A fitted model's guesses for materials that may not exist (not first-principles results):

ML-r2SCAN+rVV10 run on orthorhombic GeSe (100) covered by cubic Rb₃AuO (100) (remark: this method failed a lab check) finished: ideal work of separation (W_sep) = 0.64 J/m2
ML-r2SCAN+rVV10 run on TaN (101̄0) [P6̄2m] covered by hexagonal TaB₂ (0001) (remark: this method failed a lab check) finished: ideal work of separation (W_sep) = 4.93 J/m2
ML-r2SCAN+rVV10 run on fcc Cu (100) covered by hexagonal Li₃P (0001) (remark: this method failed a lab check) finished: ideal work of separation (W_sep) = 1.43 J/m2
ML-r2SCAN+rVV10 run on monoclinic TaTe₂ (201̄) covered by cubic CoAl (110) (remark: this method failed a lab check) finished: ideal work of separation (W_sep) = 1.19 J/m2